Task: estimate the ML-r2SCAN + spin-orbit coupling result for orthorhombic Sc3BiO6 [Cmc21].
Answer: spin-splitting parameter α of the valence band 0.1057 eV Å

Task: estimate the ML-r2SCAN + spin-orbit coupling result for tetragonal RbCa3Br7 [P-42m].
Answer: spin-splitting parameter α of the valence band 0.0761 eV Å

Q: What does ML-r2SCAN + spin-orbit coupling give for monoclinic CsThF5 [P21/c]?
A: The spin-splitting parameter α of the valence band is 0.0000 eV Å.

Q: What does ML-r2SCAN + spin-orbit coupling give for tetragonal Rb18Na3Ga3N4F18 [P4/n]?
A: The spin-splitting parameter α of the valence band is 0.0000 eV Å.

Task: estimate the ML-r2SCAN + spin-orbit coupling result for monoclinic SrY2Ge3O10 [P21/m].
Answer: spin-splitting parameter α of the valence band 0.0000 eV Å

Q: What does ML-r2SCAN + spin-orbit coupling give for monoclinic La3Al2CoBiSe10 [P21/m]?
A: The spin-splitting parameter α of the valence band is 0.0000 eV Å.

Task: estimate the ML-r2SCAN + spin-orbit coupling result for triclinic C16H11Br2NOS [P-1].
Answer: spin-splitting parameter α of the valence band 0.0000 eV Å

Q: What does ML-r2SCAN + spin-orbit coupling give for GeSbTe [Pnna]?
A: The spin-splitting parameter α of the valence band is 0.0000 eV Å.

Task: estimate the ML-r2SCAN + spin-orbit coupling result for K2ZrSn3O9 [P63/m].
Answer: spin-splitting parameter α of the valence band 0.0000 eV Å

Q: What does ML-r2SCAN + spin-orbit coupling give for triclinic Pb2IClF2 [P1]?
A: The spin-splitting parameter α of the valence band is 0.2976 eV Å.

Q: What does ML-r2SCAN + spin-orbit coupling give for triclinic Ge36H28W2NiO2 [P-1]?
A: The spin-splitting parameter α of the valence band is 0.0000 eV Å.

Task: estimate the ML-r2SCAN + spin-orbit coupling result for rhombohedral La3BiO6 [R-3].
Answer: spin-splitting parameter α of the valence band 0.0000 eV Å

Q: What does ML-r2SCAN + spin-orbit coupling give for tetragonal ordered Na3.5Li3.5CaCl9 [P-4b2]?
A: The spin-splitting parameter α of the valence band is 0.0179 eV Å.

Task: estimate the ML-r2SCAN + spin-orbit coupling result for triclinic Bi2SO5 [P-1].
Answer: spin-splitting parameter α of the valence band 0.0000 eV Å

Q: What does ML-r2SCAN + spin-orbit coupling give for Mg2Sc2Te5 [P63/mmc]?
A: The spin-splitting parameter α of the valence band is 0.0000 eV Å.

Task: estimate the ML-r2SCAN + spin-orbit coupling result for B18H16O4S2 [P-1].
Answer: spin-splitting parameter α of the valence band 0.0000 eV Å

Task: estimate the ML-r2SCAN + spin-orbit coupling result for Rb3TaNb2P4O19 [Imm2].
Answer: spin-splitting parameter α of the valence band 0.0717 eV Å

Task: estimate the ML-r2SCAN + spin-orbit coupling result for PbSn3Nb4O12F4 [P1].
Answer: spin-splitting parameter α of the valence band 0.0905 eV Å

Q: What does ML-r2SCAN + spin-orbit coupling give for tetragonal Cs3HgI4 [I4/mmm]?
A: The spin-splitting parameter α of the valence band is 0.0000 eV Å.

Task: estimate the ML-r2SCAN + spin-orbit coupling result for trigonal FrIn(SeO4)2 [P-3].
Answer: spin-splitting parameter α of the valence band 0.0000 eV Å

Task: estimate the ML-r2SCAN + spin-orbit coupling result for monoclinic YIn2GaSe6 [C2/c].
Answer: spin-splitting parameter α of the valence band 0.0000 eV Å

Task: estimate the ML-r2SCAN + spin-orbit coupling result for HgIn2Te3Se [P1].
Answer: spin-splitting parameter α of the valence band 0.4400 eV Å

Q: What does ML-r2SCAN + spin-orbit coupling give for triclinic B28H22I4S2Pt [P-1]?
A: The spin-splitting parameter α of the valence band is 0.0000 eV Å.

Q: What does ML-r2SCAN + spin-orbit coupling give for orthorhombic AsInGeS3 [Cmcm]?
A: The spin-splitting parameter α of the valence band is 0.0000 eV Å.